Estimated by a model fitted to DFT

At the ML-r2SCAN+rVV10 level, a B (011̄2)/CuBS₂ (101) stack shows an ideal work of separation of 2.3 J m⁻². According to ML-r2SCAN+rVV10, a Ti₃Se₄ (112̄0)/ZrSi₂ (021) stack has an ideal work of separation of 1.2 J m⁻². At the ML-r2SCAN+rVV10 level, C2/m BaBiO3(001) on P63mc AlN(0001)B shows an ideal work of separation of 2.4 J m⁻². According to ML-r2SCAN+rVV10, Fm-3m Ni(111) on P63/m Ti3Se4(11-20) has an ideal work of separation of 1.8 J m⁻². According to ML-r2SCAN+rVV10, a NbPd₃ (001)/Yb (110) stack has an ideal work of separation of 2.6 J m⁻². According to ML-r2SCAN+rVV10, a ZrGeO₄ (001)/K₂SnCl₆ (100) stack has an ideal work of separation of 0.4 J m⁻². At the ML-r2SCAN+rVV10 level, a CoAl (110)/Ca-terminated CaSnO₃ (010) stack (remark: this method failed a lab check: a work of adhesion's change between two substrates) shows an ideal work of separation of 1.1 J m⁻². According to ML-r2SCAN+rVV10, a ScAl₃ (100)/NdB₃O₆ (101̄) stack (remark: this method failed a lab check: work of separation) has an ideal work of separation of 0.9 J m⁻². At the ML-r2SCAN+rVV10 level, Pm-3m TiRu(110) on Im-3m Li(100) shows an ideal work of separation of 2.2 J m⁻². At the ML-r2SCAN+rVV10 level, a Mg (0001)/SrTe (100) stack (remark: this method failed a lab check: work of separation) shows an ideal work of separation of 0.4 J m⁻². According to ML-r2SCAN+rVV10, a ScAs (100)/LiF (100) stack (remark: this method failed a lab check: work of separation) has an ideal work of separation of 0.5 J m⁻². According to ML-r2SCAN+rVV10, an YGa₂ (101̄1)/fcc Co (111) stack has an ideal work of separation of 3.2 J m⁻². According to ML-r2SCAN+rVV10, a Ti₂AlC (0001)/CaH₂ (001) stack (remark: this method failed a lab check: work of separation) has an ideal work of separation of 1.8 J m⁻². At the ML-r2SCAN+rVV10 level, Fm-3m BaTe(100) on Pca21 HfO2(100) shows an ideal work of separation of 0.9 J m⁻². According to ML-r2SCAN+rVV10, a Rh (111)/W₂B (211) stack has an ideal work of separation of 5.7 J m⁻². According to ML-r2SCAN+rVV10, a NaTmS₂ (0001)/Ag₂SO₄ (111) stack has an ideal work of separation of 1 J m⁻².